ML estimates for known or invented materials (not calculations)

ordered Ga₀.₈₇₅Al₀.₁₂₅P (space group F-43m), O_P / ML-HSE (remark: further charges may be stable) / ε(+/0) − E_v 1.2 eV
Ra2AlO4 (space group P21/c), Cl on O's site / ML-HSE (remark: further charges may be stable) / ε(+/0) − E_v 2.4 eV
FeLa₃O₆ (space group Cmc2₁), Mg_Fe / ML-r²SCAN with HSE06 band edges (remark: further charges may be stable) / ε(+/0) − E_v 0.5 eV
O₅S₂Sm₂Ti₂ (space group I4/mmm), Zr_Sm / ML-r²SCAN with HSE06 band edges (remark: further charges may be stable; 4f levels left out) / ε(+/0) − E_v 2.0 eV
MgZnTe2 (space group Cm), Zn on Te's site / ML-DD-RSH-CAM (remark: further charges may be stable) / ε(+/0) − E_v 1.6 eV
Sr2CaWO6 (space group P21/c), N on O's site / ML-r²SCAN with HSE06 band edges (remark: further charges may be stable) / ε(+/0) − E_v 1.9 eV
NbRuSb (space group F-43m), Rhᵢ / ML-DD-RSH-CAM (remark: further charges may be stable) / ε(+/0) − E_v 0.7 eV
Ge₂Mg₂N₃P (space group C2), V_Mg / ML-DD-RSH-CAM (remark: further charges may be stable) / ε(+/0) − E_v 1.0 eV
Ca6Be14Zn7Se9S16 (space group Cc), Si on Ca's site / ML-r²SCAN+rVV10 with HSE06 band edges (remark: further charges may be stable) / ε(+/0) − E_v 0.8 eV
Hf2N2Se (space group P63/mmc), F on Se's site / ML-DD-RSH-CAM (remark: further charges may be stable) / ε(+/0) − E_v 1.5 eV
F₂OSi (space group Pca2₁), F_O / ML-HSE (remark: further charges may be stable) / ε(+/0) − E_v 5.3 eV
CuO₂Y (space group P6₃/mmc), Hᵢ / ML-DD-RSH-CAM (remark: further charges may be stable) / ε(+/0) − E_v 2.1 eV
Al₂CaLa₂O₇ (space group I4/mmm), Al_La / ML-r²SCAN with HSE06 band edges (remark: further charges may be stable) / ε(+/0) − E_v 0.8 eV
Ag₃NO₃Se (space group R3c), C_N / ML-r²SCAN with HSE06 band edges (remark: further charges may be stable) / ε(+/0) − E_v 0.6 eV
MgS (space group Fm-3m), Br on S's site / ML-r²SCAN with HSE06 band edges (remark: further charges may be stable) / ε(+/0) − E_v 3.8 eV
MgCd2S3 (space group Cmc21), interstitial Cd / ML-HSE (remark: further charges may be stable) / ε(+/0) − E_v 2.5 eV